Learned estimates of DFT results (not calculations)

Within ML-r²SCAN, BiCaTeO₆ (space group P3̄1c) (remark: probably metallic, and in good metals electrons carry most of the heat) is found to have a minimum lattice thermal conductivity of 1.03 W/(m K).

CrHf₃(AsO₄)₆ (space group R3) was studied in ML-r²SCAN, where its minimum lattice thermal conductivity equals 0.820 W/(m K).

Within ML-r²SCAN, SrLaZnGa (space group F4̄3m) (remark: probably metallic, and in good metals electrons carry most of the heat) is found to have a minimum lattice thermal conductivity of 0.500 W/(m K).

Within ML-r²SCAN, Sc6CoPd2 (space group P-62m) (remark: probably metallic, and in good metals electrons carry most of the heat) is found to have a minimum lattice thermal conductivity of 0.670 W/(m K).

Within ML-r²SCAN, NiAs-type cobalt arsenide (remark: probably metallic, and in good metals electrons carry most of the heat) is found to have a minimum lattice thermal conductivity of 1.19 W/(m K).

Ti3Se2S2 (space group Cm) was studied in ML-r²SCAN (remark: probably metallic, and in good metals electrons carry most of the heat), where its minimum lattice thermal conductivity equals 0.98 W/(m K).

Within ML-r2SCAN+rVV10, W₂TeSe₂As (space group P3m1) is found to have a minimum lattice thermal conductivity of 0.531 W/(m K).

Within ML-r²SCAN, PtLaB (space group Im3̄) (remark: probably metallic, and in good metals electrons carry most of the heat) is found to have a minimum lattice thermal conductivity of 0.616 W/(m K).

Within ML-r2SCAN+U, Ba₈V₇O₂₂ (space group C2/m) is found to have a minimum lattice thermal conductivity of 1.00 W/(m K).

Zn₂Sb₂O₂Te₃ (space group C2/m) was studied in ML-r2SCAN+rVV10, where its minimum lattice thermal conductivity equals 0.440 W/(m K).

Co6Pt2Si (space group Fmmm) was studied in ML-r²SCAN (remark: probably metallic, and in good metals electrons carry most of the heat), where its minimum lattice thermal conductivity equals 1.13 W/(m K).

Within ML-r²SCAN, Y₂CrPd₉ (space group P4/mmm) (remark: probably metallic, and in good metals electrons carry most of the heat) is found to have a minimum lattice thermal conductivity of 0.796 W/(m K).

Within ML-r2SCAN+rVV10, YBiTe₃ (space group P2₁/m) is found to have a minimum lattice thermal conductivity of 0.293 W/(m K).

LuSb₄HSe₄O₃ (space group P1) was studied in ML-r2SCAN+rVV10, where its minimum lattice thermal conductivity equals 0.443 W/(m K).

Sc₂OsInN (space group P4/mmm) was studied in ML-r²SCAN (remark: probably metallic, and in good metals electrons carry most of the heat), where its minimum lattice thermal conductivity equals 1.00 W/(m K).

C₁₈H₁₄F₄I₂N₄ (space group C2/m) was studied in ML-r²SCAN, where its minimum lattice thermal conductivity equals 0.637 W/(m K).

Within ML-r²SCAN, CaAgP (space group P6₃/mmc) is found to have a minimum lattice thermal conductivity of 0.770 W/(m K).

Within ML-r²SCAN, Sr₂(CCl₂)H₂ (space group P3̄m1) is found to have a minimum lattice thermal conductivity of 0.561 W/(m K).

Within ML-r²SCAN, Pd₃Au₅ (space group P6̄m2) (remark: probably metallic, and in good metals electrons carry most of the heat) is found to have a minimum lattice thermal conductivity of 0.565 W/(m K).

Within ML-r²SCAN, BaCdW₂O₈ (space group I4̄m2) is found to have a minimum lattice thermal conductivity of 0.604 W/(m K).

Within ML-r²SCAN, SrAu₆Si₂ (space group P4/mmm) (remark: probably metallic, and in good metals electrons carry most of the heat) is found to have a minimum lattice thermal conductivity of 0.475 W/(m K).

Within ML-r²SCAN, CeRhSb (space group P6̄2m) (remark: probably metallic, and in good metals electrons carry most of the heat) is found to have a minimum lattice thermal conductivity of 0.598 W/(m K).

Within ML-r²SCAN, La₃Mn₅Al₃Si₅Ge (space group Pmmm) (remark: probably metallic, and in good metals electrons carry most of the heat) is found to have a minimum lattice thermal conductivity of 1.02 W/(m K).

LaMoO₃ (space group R3̄c) was studied in ML-r2SCAN+U, where its minimum lattice thermal conductivity equals 1.17 W/(m K).